ML phosphorene supported on Mo (110) was studied in ML-r2SCAN+rVV10, where its unrelaxed work of adhesion equals 4.83 J/m2.
ML α-In₂Se₃ (tetrahedral In down) supported on MoSi₂ (110) was studied in ML-r2SCAN+rVV10, where its unrelaxed work of adhesion equals 1.41 J/m2.
monolayer MoSe2 on NbSe2 was studied in ML-r2SCAN+rVV10, where its unrelaxed work of adhesion equals 0.32 J/m2.
ML α-In₂Se₃ (tetrahedral In down) supported on Rh (110) was studied in ML-r2SCAN+rVV10, where its unrelaxed work of adhesion equals 2.82 J/m2.
Within ML-r2SCAN+rVV10, monolayer SnS on NiTe2 is found to have an unrelaxed work of adhesion of 0.40 J/m2.
Within ML-r2SCAN+rVV10, ML WS₂ supported on NbN (100) is found to have an unrelaxed work of adhesion of 1.01 J/m2.
ML GaTe supported on Ta (111) was studied in ML-r2SCAN+rVV10, where its unrelaxed work of adhesion equals 4.33 J/m2.
Within ML-r2SCAN+rVV10, ML ZrNCl supported on HfSiS is found to have an unrelaxed work of adhesion of 0.24 J/m2.
ML BiOCl supported on NiAl (110) was studied in ML-r2SCAN+rVV10, where its unrelaxed work of adhesion equals 0.25 J/m2.
Within ML-r2SCAN+rVV10, ML arsenene supported on Mo (111) is found to have an unrelaxed work of adhesion of 4.41 J/m2.
Within ML-r2SCAN+rVV10, ML PtS₂ supported on Ni (111) is found to have an unrelaxed work of adhesion of 1.77 J/m2.
ML antimonene supported on Zn (101̄0) was studied in ML-r2SCAN+rVV10, where its unrelaxed work of adhesion equals 0.43 J/m2.
ML arsenene supported on Sn (101) was studied in ML-r2SCAN+rVV10, where its unrelaxed work of adhesion equals 0.39 J/m2.
Within ML-r2SCAN+rVV10, monolayer WSSe (Se side down) on Mg(0001) is found to have an unrelaxed work of adhesion of 0.38 J/m2.
Within ML-r2SCAN+rVV10, ML WSe₂ supported on Mo (111) is found to have an unrelaxed work of adhesion of 1.30 J/m2.
Within ML-r2SCAN+rVV10, monolayer MoTe2 on Hf(0001) is found to have an unrelaxed work of adhesion of 1.57 J/m2.
ML GaS supported on MoSi₂ (110) was studied in ML-r2SCAN+rVV10, where its unrelaxed work of adhesion equals 0.58 J/m2.
Within ML-r2SCAN+rVV10, monolayer SnSe on Ca2N is found to have an unrelaxed work of adhesion of 2.29 J/m2.
Within ML-r2SCAN+rVV10, ML MoSe₂ supported on Zr (0001) is found to have an unrelaxed work of adhesion of 2.21 J/m2.
ML PdS₂ supported on Os (101̄0) was studied in ML-r2SCAN+rVV10, where its unrelaxed work of adhesion equals 4.22 J/m2.
ML SnS supported on Tl (101̄0) was studied in ML-r2SCAN+rVV10, where its unrelaxed work of adhesion equals 0.45 J/m2.
Within ML-r2SCAN+rVV10, ML α-In₂Se₃ (tetrahedral In down) supported on VSe₂ is found to have an unrelaxed work of adhesion of 0.24 J/m2.
ML arsenene supported on Au (110) was studied in ML-r2SCAN+rVV10, where its unrelaxed work of adhesion equals 1.00 J/m2.
Within ML-r2SCAN+rVV10, ML GeS supported on CoSi₂ (111) is found to have an unrelaxed work of adhesion of 1.18 J/m2.
ML phosphorene supported on Pt (110) was studied in ML-r2SCAN+rVV10, where its unrelaxed work of adhesion equals 3.75 J/m2.
ML Sb₂Te₃ supported on WSi₂ (110) was studied in ML-r2SCAN+rVV10, where its unrelaxed work of adhesion equals 1.38 J/m2.
ML ZrNCl supported on RhTe₂ was studied in ML-r2SCAN+rVV10, where its unrelaxed work of adhesion equals 0.22 J/m2.
Within ML-r2SCAN+rVV10, ML BiOBr supported on Sb (0001) is found to have an unrelaxed work of adhesion of 0.24 J/m2.
monolayer PtTe2 on Ni(100) was studied in ML-r2SCAN+rVV10, where its unrelaxed work of adhesion equals 1.89 J/m2.
Within ML-r2SCAN+rVV10, ML PtS₂ supported on Mg (101̄0) is found to have an unrelaxed work of adhesion of 1.71 J/m2.
Within ML-r2SCAN+rVV10, monolayer PtTe2 on Y(0001) is found to have an unrelaxed work of adhesion of 2.14 J/m2.
ML WSe₂ supported on Mo (110) was studied in ML-r2SCAN+rVV10, where its unrelaxed work of adhesion equals 1.32 J/m2.